1. BaS3 [No. 113], Sr-for-S substitution (SrS): ML-HSE06 (remark: further charges may be stable) (−1/0) CTL above the VBM 1.9 eV
2. Ca3Ga2N4 [No. 15], Ca-on-Ga antisite defect (CaGa): ML-HSE06 (remark: further charges may be stable) (−1/0) CTL above the VBM 0.5 eV
3. HgPbP14 [No. 62], C-for-P substitution (CP): ML-HSE06 (remark: further charges may be stable) (−1/0) CTL above the VBM 0.6 eV
4. Na2MgGeSe4 [No. 82], Se-on-Ge antisite defect (SeGe): ML-HSE06 (remark: further charges may be stable) (−1/0) CTL above the VBM 2.0 eV
5. ZnSb [No. 61], C-for-Sb substitution (CSb): ML-HSE06 (remark: further charges may be stable) (−1/0) CTL above the VBM 0.0 eV
6. SrAg2MgV2O8 [P-3], V vacancy: ML-HSE06 (remark: further charges may be stable) (−1/0) CTL above the VBM 1.9 eV
7. Cu2HgGeSeS3 [No. 1], In-for-Ge substitution (InGe): ML-HSE06 (remark: further charges may be stable) (−1/0) CTL above the VBM 0.0 eV
8. MgSeO4 [No. 63], N-for-O substitution (NO): ML-r²SCAN with HSE06 band edges (remark: further charges may be stable) (−1/0) CTL above the VBM 2.9 eV
9. HgCd7Te8 [F-43m], Li on Hg's site: ML-HSE06 (remark: further charges may be stable) (−1/0) CTL above the VBM 0.0 eV
10. ScTaO4 [Pnc2], V on Sc's site: ML-r²SCAN with HSE06 band edges (remark: further charges may be stable) (−1/0) CTL above the VBM 4.3 eV
11. Mg3Se2S [No. 9], N-for-Se substitution (NSe): ML-HSE06 (remark: further charges may be stable) (−1/0) CTL above the VBM 0.9 eV
12. Ba9Ac2Se14I8 [P-1], Te on I's site: ML-r²SCAN+rVV10 with HSE06 band edges (remark: further charges may be stable) (−1/0) CTL above the VBM 0.6 eV
13. SrTiO3 [No. 15], Ti vacancy defect (VTi): ML-HSE06 (remark: further charges may be stable) (−1/0) CTL above the VBM 2.4 eV
14. Sr2Ac2O2S3 [No. 12], Sr-on-Ac antisite defect (SrAc): ML-HSE06 (remark: further charges may be stable) (−1/0) CTL above the VBM 0.5 eV
15. ordered Cd0.875Zn0.125Te [No. 216], Li-for-Zn substitution (LiZn): ML-DD-RSH-CAM (remark: further charges may be stable) (−1/0) CTL above the VBM 0.1 eV
16. Cd3SeS2 [Fdd2], F on S's site: ML-r²SCAN+rVV10 with HSE06 band edges (remark: further charges may be stable) (−1/0) CTL above the VBM 1.9 eV
17. BeSiAs2 [No. 122], As-on-Si antisite defect (AsSi): ML-HSE06 (remark: further charges may be stable) (−1/0) CTL above the VBM 1.6 eV
18. ZnTa2O6 [No. 136], Ni-for-Zn substitution (NiZn): ML-HSE06 (remark: further charges may be stable) (−1/0) CTL above the VBM 3.9 eV
19. AcScBeAg2GeS7 [No. 82], Ag-on-Ge antisite defect (AgGe): ML-HSE06 (remark: further charges may be stable) (−1/0) CTL above the VBM 0.7 eV
20. NaBaScF6 [No. 163], Na vacancy defect (VNa): ML-DD-RSH-CAM (remark: further charges may be stable) (−1/0) CTL above the VBM 3.8 eV
21. ordered BeTe0.5S0.5 [No. 115], N-for-S substitution (NS): ML-r²SCAN+rVV10 with HSE06 band edges (remark: further charges may be stable) (−1/0) CTL above the VBM 0.1 eV
22. ordered In1.5Ga0.5O3 [No. 206], C-for-O substitution (CO): ML-HSE06 (remark: further charges may be stable) (−1/0) CTL above the VBM 2.6 eV
23. Ca3PaTl2Se4Br7 [No. 1], Ag-for-Tl substitution (AgTl): ML-r²SCAN+rVV10 with HSE06 band edges (remark: further charges may be stable) (−1/0) CTL above the VBM 2.0 eV
24. Si [Fd-3m], interstitial H: ML-HSE06 (remark: further charges may be stable) (−1/0) CTL above the VBM 1.0 eV